Rough figures, taken from calculations and perturbed at random

We ran approximate hybrid DFT (HSE06) on the O-H pair (O$_{i}$–H$_{i}$) in baddeleyite-type HfO$_{2}$ and found that its association energy for (H$_{i}$-O$_{i}$)$^{••}$ formed from H$_{i}^{•}$ + O$_{i}^{•}$ (energy cost of separating the pair) is -0.12 eV. When the vacancy-B pair (VAl–BAl) in AlN is calculated with approximate hybrid DFT (HSE06) (remark: B_Al–v_Al can rearrange into a lower defect), the trap depth E$_{c}$ − E$_{t}$ (-1/-2) is 3.04 eV.